Provenance: each value below was estimated by a machine-learned model emulating the named method, and none was calculated or measured. Some random noise has been added.

The short answer is that the estimated HSE06 binding energy (energy released when two neutral defects form a neutral pair) for the Nb-on-Zn substitution and the As_Te substitutional defect side by side in ZnTe is about 2.4 eV.
Method: estimated r2SCAN+rVV10; property: work of separation; structure: the W(110)/WSi2(110) (molybdenum disilicide structure) interface after the addition of a sheet density of 1.1e15 S atoms per cm² (remark: this method has passed no lab check, and failed one on pairs that react); value: 1.13 J/m².
The estimated HSE06 defect-pair binding energy for substitutional Ba on the Ga site adjacent to Ag occupying one Ga site in wurtzite GaN (remark: all defects neutral) is 0.4 eV.
Question: For the AgMg(110)-on-aluminium diboride-type ScB2(10-11) interface carrying S at an areal density of 8.4 nm^-2 (remark: not checked against measurements), what is the work of separation in estimated r2SCAN? Answer: 1.20 J/m2.
If estimated HSE06 is used for Fe on a host lattice site paired with F at an interstitial site at nearest-neighbour distance in silicon (remark: all defects neutral), the resulting pair binding energy is about 0.9 eV.
In estimated HSE06, the total vacancy-dopant binding energy associated with a cluster of three Sn and one Sb substituted next to a vacancy in germanium (remark: all defects neutral) is 3.27 eV.
We consider the Co-on-Ge substitution adjacent to a single Mg atom replacing Ge in germanium, for which the estimated HSE06 binding energy (drop in energy from two distant neutral defects to one neutral pair) is 0.79 eV.
We report the estimated r2SCAN interface segregation energy (referenced to the dopant inside the semiconductor, negative if the best interface site attracts it) for a substitutional As atom at the plane of contact between Rh (fcc) and SiGe(001) (remark: an idealized interface) as about -1.1 eV.
For Fe(110) on HfC(001) (rock salt structure) with Cl at 0.31 monolayer coverage trapped beneath the film (remark: not checked against measurements), the estimated r2SCAN work of adhesion (energy per area to part the interface into relaxed surfaces, leaving the impurity where the energy is lower) is 0.1 J/m2.
We consider the nearest-neighbour configuration of an interstitial Au atom and an extra H atom between lattice sites in SiGe, ordered as zinc blende (the real alloy is random) (remark: all defects neutral), for which the estimated HSE06 defect-pair binding energy is 1.29 eV.
We consider a single S interstitial in the first coordination shell of an interstitial Pd atom in AlN (P63mc), for which the estimated HSE06 defect-pair binding energy (all species neutral, positive for attraction) is about 3.8 eV.
In the case of one Re atom in place of a host Ga atom immediately neighbouring interstitial Ta in Ga2O3, the defect-pair binding energy (all species neutral, positive for attraction) from estimated HSE06 is 0.40 eV.
Note on the Pd interstitial and one W atom in an interstitial position in adjacent positions in the rutile TiO2 lattice (remark: all defects neutral): defect-defect binding energy with estimated HSE06 is about 0.30 eV.
We consider W at an interstitial site at the interface that SiGe(001) forms with TiGe2 (remark: an idealized interface), for which the estimated r2SCAN interface segregation energy is -2.3 eV.
Q: What is the estimated r2SCAN segregation energy (final minus initial energy as the dopant leaves the semiconductor interior for the best interface site) for substitutional Sb on the Si site at the SiGe3(001) face beneath a layer of amorphous Y0.8Ta0.2O1.7 (remark: an idealized interface; a learned potential made the glass)? A: about -0.7 eV.
If estimated r2SCAN+rVV10 is used for Ta(110) on rock salt-type MgO(110) with H at a dose of 4.6e14 cm^-2 where the two meet (remark: this method failed a lab check: a work of adhesion's change between two substrates), the resulting work of separation is about 1.8 J/m2.
The short answer is that the estimated r2SCAN best-site segregation energy (interface minus semiconductor interior) for a single Ag interstitial at the boundary between Si(001) and a film of Cu (remark: an idealized interface) is -2.4 eV.
